A fitted model's guesses for possibly hypothetical materials.

ML-r²SCAN with HSE06's shift gives amorphous silicon potassium zirconium oxide (Si0.73K0.23Zr0.04O1.655) (remark: a learned potential made the glass; this method failed a lab check) a predicted E_Tauc of 6.0 eV.
ML-r²SCAN with HSE06's shift gives amorphous In-Si-Bi-Te (25 at.% Si, 20 at.% Bi and 18 at.% Te, balance In) (remark: a learned potential made the glass; this method failed a lab check) a predicted E_Tauc of 0.4 eV.